Compound & Symmetry & System & Functional & Remark & Result \\
\hline
TaTiLaO₆ & P4̄ & (110) slab & ML-r²SCAN & - & E_surf 1.1 J/m^2 \\
Mn₂IF·H₂O & P2₁ & - & ML-r²SCAN and r²SCAN+rVV10 & - & static dielectric constant 8 \\
non-crystalline (Bi₂O₃)₀.₅₃(Y₂O₃)₀.₂₇(Ga₂O₃)₀.₂ & - & - & ML-r²SCAN+rVV10 & a learned potential made the glass & mass density (ρ) 7.1 g/cm^3 \\
HgₓMg₁₋ₓTe (x = 0.5)/Hg₀.₃₇₅Cd₀.₆₂₅Se₀.₅₆₂₅Te₀.₄₃₇₅ interface, (001) orientation, at the in-plane lattice constant of CdTe & - & - & ML-HSE06 + SOC & this method failed a lab check & E_c(Hg₀.₃₇₅Cd₀.₆₂₅Se₀.₅₆₂₅Te₀.₄₃₇₅) - E_c(Hg₀.₅Mg₀.₅Te) -0.7 eV \\